formula, space group, functional, result
Ba2SrB6O12, R-3c, "ML-HSE06 with spin-orbit coupling where it matters, averaged at 300 K, over all directions", avg. mh* at the HSE06 level 3.1 m0
rhombohedral V3ZnCr2GeO11, R3, ML-r²SCAN+U, mh* 9 m0
Tl3VS4, Pnma, ML-r²SCAN+rVV10, mh* 1.3 m0
MnGeSSe, P4/nmm, ML-r²SCAN+rVV10, mh* 0.5 m0
monoclinic La(SeO4)F, C2/m, ML-r²SCAN, mh* 7 m0
monoclinic Li10Zn3In12Sb2P12Se5, P2_1, ML-r²SCAN+rVV10, mh* 0.5 m0
hexagonal Na2Pb(BO3)2, P-6c2, ML-r²SCAN, mh* 3 m0
monoclinic In4GeSe7, Cm, ML-HSE06 + spin-orbit coupling, mh* 1.2 m0
SnGe7Br4F12, C2/m, ML-r²SCAN+rVV10, mh* 2.0 m0
tetragonal francium lead fluoride (FrPb2F5), I4/mmm, ML-r²SCAN+rVV10, mh* 1.2 m0
monoclinic CsGa3HgAs3Se4, C2/m, ML-r²SCAN+rVV10, mh* 0.9 m0
triclinic ErWO4Br, P-1, ML-r²SCAN, mh* 1.1 m0
orthorhombic lanthanum tungsten oxide (LaWO3), Imma, ML-r²SCAN+U, mh* 2.6 m0
monoclinic lead titanium iodide (PbTiI6), C2/m, ML-r²SCAN+U+rVV10, mh* 0.9 m0
NaBaLaSiO5, Ima2, ML-r²SCAN, mh* 2.2 m0
Sc2F3, C2/m, ML-r²SCAN, mh* 7 m0